# Surrogate-model predictions (not calculations)

At the ML-HSE06+SOC level, an In0.1875Ga0.8125As0.75P0.25/In0.5Ga0.5As0.75P0.25 heterostructure, pseudomorphic on Cd0.25Mg0.75Se(110) (remark: this method failed a lab check) shows a VBO (In0.1875Ga0.8125As0.75P0.25 − In0.5Ga0.5As0.75P0.25) of 0.1 eV.
At the ML-r2SCAN with HSE06 band edges level, Sr_Ag in AgAlS2 (silver aluminium sulfide) [I-42d, tetragonal] (remark: further charges may be stable) shows a (+1/0) defect level above the top of the valence band of 3.1 eV.
At the ML-r2SCAN+rVV10 level, I4/mmm In(101) on top of Fm-3m Cu(100), fit 3 (remark: this method failed a lab check) shows a work of separation per unit area of 2.2 J/m².
According to ML-r2SCAN+D4, the (0001) surface of PtSe2 [R-3m] has a surface formation energy of 0.1 J/m².
According to ML-r2SCAN+U+rVV10 and HSE06, Cs3V2Cl9 [P63/mmc, hexagonal] has a low-frequency dielectric constant of 5.6.
At the ML-r2SCAN level, LaNi2P2 [P4/nmm, tetragonal] shows a plasma energy ħω_p of 3.6 eV.
At the ML-r2SCAN level, KNa2VO4 [I-42m] (remark: without LO-TO splitting) shows an ω_max(Γ) of 838 cm⁻¹.
According to ML-r2SCAN+rVV10, Cs2Na2CeS5 [P-1, triclinic] has a shear elastic modulus of 12 GPa.
At the ML-HSE06 level, LaTiF7 [P21/m, monoclinic] shows an electronic part of the relative permittivity (ε_el) of 2.4.
At the ML-r2SCAN level, Rh2CuZn3 [P4/mmm, tetragonal] shows a plasma energy ħω_p of 5.4 eV.
At the ML-r2SCAN level, V at infinite dilution in Ta (tantalum) [Im-3m, cubic] shows a solution enthalpy referenced to the pure solute element of 0.3 eV.
At the ML-r2SCAN+rVV10 level, Im-3m Nb(110) on top of Fm-3m TiN(100) (remark: this method failed a lab check) shows a work of separation per unit area of 2.8 J/m².
According to ML-r2SCAN, Ni3Cd in contact with a-Al2O3 (remark: a learned potential made the glass) has a rigid work of separation of 0.9 J/m².
At the ML-r2SCAN on a learned potential's paths level, O vacancy migration in Ca2La4HgSb2O14 [C2/c, monoclinic] (ion charge: -2, path: the easiest) shows a migration barrier E_m of 0.7 eV.
According to ML-r2SCAN+rVV10, Fddd Ag2SO4(011) on top of F-43m ZnTe(110) (remark: this method failed a lab check) has a work of separation per unit area of 0.7 J/m².
At the ML-HSE06 level, MnZrS4 [Cmcm] shows a predicted VBM–CBM gap of 0.3 eV.
At the ML-r2SCAN+rVV10 level, LiBaAlBi2 [I-4m2] shows an incompressibility of 35 GPa.
According to ML-r2SCAN+rVV10 with HSE06 band edges, P-4m2 InGaAs2(100) [zincblende (110)] on I-42d CuGaS2(103) has a VBO (InGaAs2 − CuGaS2) of 0.5 eV.
According to ML-r2SCAN+rVV10 with HSE06 band edges, a CoSi2(110) contact to ML SnSe (remark: this method failed a lab check) has an n-type Schottky barrier height of 0.9 eV.
At the ML-r2SCAN level, ordered Hg0.25Zn0.75Se [Pm, monoclinic] shows a low-frequency dielectric constant of 12.
According to ML-r2SCAN, a dilute Ru solute in Mo [Im-3m] has a solution enthalpy referenced to the pure solute element of 0.6 eV.
At the ML-r2SCAN level, AlRhZrO5 [P63mc, hexagonal] (remark: without LO-TO splitting) shows an ω_max(Γ) of 792 cm⁻¹.
At the ML-HSE06+SOC level, a Ge/AlP0.875As0.125 heterostructure, pseudomorphic on GaAs(001) (remark: this method failed a lab check) shows a VBO (Ge − AlAs0.125P0.875) of 1.5 eV.
At the ML-r2SCAN and r2SCAN+rVV10 level, Li22Ge3H3N10 [R3, rhombohedral] shows an electronic part of the relative permittivity (ε_el) of 4.4.
At the ML-r2SCAN+rVV10 level, C8H14O5 [P21] shows a CBM effective mass of 6 m_e.
At the ML-r2SCAN level, Rb2NaGaF6 [Fm-3m] (remark: without LO-TO splitting) shows an ω_max(Γ) of 514 cm⁻¹.
At the ML-HSE06 level, Na3Y3HfS8 [R-3m, rhombohedral] shows a predicted VBM–CBM gap of 2.9 eV.
At the ML-r2SCAN level, TiB2 on In2AsP(001) shows an energy per unit interface area of 2.0 J/m².
According to ML-r2SCAN, ScSi3 [I4/mmm] has a bulk resistivity at room temperature of 22 μΩ cm.
At the ML model of a dielectric-dependent hybrid+SOC level, PbZrO3/K0.5Na0.5Ta0.75Nb0.25O3 on YInO3(001) (remark: this method failed a lab check) shows a CBO (K0.5Na0.5Ta0.75Nb0.25O3 − PbZrO3) of -0.7 eV.
According to ML-r2SCAN, TaSi in contact with a-ZrO2 (remark: a learned potential made the glass; this method failed a lab check) has an EWF of 4.1 eV.
According to ML-r2SCAN, Ti25Cr5N29 [P4/m, tetragonal] has a shear elastic modulus of 196 GPa.